Surrogate-model predictions

Q: What does estimated HSE06 give for the complex formed by interstitial vanadium and a substitutional Zn impurity in silicon-I (remark: shallow levels aren't counted)?
A: The (+/0) level relative to the valence band maximum is 0.44 eV.

Q: What does ML-estimated HSE06 give for the complex formed by Si-site Ba and Si-site B in beta-silicon nitride?
A: The binding energy of the complex (p-type limit, E_F = E_v, positive means attraction) is 1.69 eV.